BaRh4Bi12 [Im-3] | ML-r²SCAN+rVV10 | estimated VBM–CBM gap: 0.0 eV
C$_{14}$H$_{12}$BeN$_4$OS$_2$ [C2/c] | ML-r²SCAN+rVV10 | estimated VBM–CBM gap: 2.7 eV
Sr$_2$Zn$_3$(PO$_4$)$_2$(SeO$_3$)$_2$ [P2$_1$/c] | ML-r²SCAN+rVV10 | estimated VBM–CBM gap: 4.6 eV
ZnNi$_2$O$_3$(O$_2$) [Pmmn] | ML-r²SCAN+U | estimated VBM–CBM gap: 0.1 eV
NaCoPtO$_4$ [Imma] | ML-r2SCAN meta-GGA | estimated VBM–CBM gap: 1.6 eV
Ti$_7$Mo(SO$_3$)$_{16}$ [P$\bar{1}$] | ML-r2SCAN meta-GGA | estimated VBM–CBM gap: 0.5 eV
Ba5Sc3Te8 [R-3m] | ML-r2SCAN meta-GGA | estimated VBM–CBM gap: 0.0 eV
SrCo$_3$Pd$_4$O$_{12}$ [Pm] | ML-r²SCAN+U | estimated VBM–CBM gap: 0.0 eV
Sc$_2$MoTc$_3$ [P6$_3$/mmc] | ML-r2SCAN meta-GGA | estimated VBM–CBM gap: 0.0 eV
Y$_6$Mg$_2$ON [Fm$\bar{3}$m] | ML-DFT (PBEsol) | estimated VBM–CBM gap: 0.0 eV
Pt$_3$N$_2$ [R$\bar{3}$m] | ML-r²SCAN+rVV10 | estimated VBM–CBM gap: 0.0 eV
CdAu2LaS4 [Pmma] | ML-r2SCAN meta-GGA | estimated VBM–CBM gap: 0.0 eV
Ti$_2$Si$_2$Se$_7$ [Cmcm] | ML-r²SCAN+U | estimated VBM–CBM gap: 0.7 eV
RuIn$_2$ [P4/mmm] | ML-r2SCAN meta-GGA | estimated VBM–CBM gap: 0.0 eV
TaO$_8$ [I4/mmm] | ML-r2SCAN meta-GGA | estimated VBM–CBM gap: 0.0 eV
La$_2$VGaSi$_2$Ni [Pmn2$_1$] | ML-r2SCAN meta-GGA | estimated VBM–CBM gap: 0.0 eV
Rb$_2$BaThTe$_4$ [P2/m] | ML-r²SCAN+rVV10 | estimated VBM–CBM gap: 1.6 eV
AlRu$_2$O$_6$ [P4$_2$/mnm] | ML-r2SCAN meta-GGA | estimated VBM–CBM gap: 0.0 eV
magnesium chloride fluoride [C2/m] | ML-r²SCAN+rVV10 | estimated VBM–CBM gap: 6.3 eV
V$_4$In$_3$AgSb$_{48}$Pt$_{12}$ [P3m1] | ML-r2SCAN meta-GGA | estimated VBM–CBM gap: 0.0 eV
YCoRh2B [P4/mmm] | ML-r2SCAN meta-GGA | estimated VBM–CBM gap: 0.0 eV
Zr2GeN4 [Fd-3m] | ML-r2SCAN meta-GGA | estimated VBM–CBM gap: 0.0 eV
Sr2MgAu4Ge3 [P-4m2] | ML-r2SCAN meta-GGA | estimated VBM–CBM gap: 0.0 eV
ordered Ca$_{1.5}$Sr$_{1.5}$Mn$_2$ [P321] | ML-r2SCAN meta-GGA | estimated VBM–CBM gap: 0.0 eV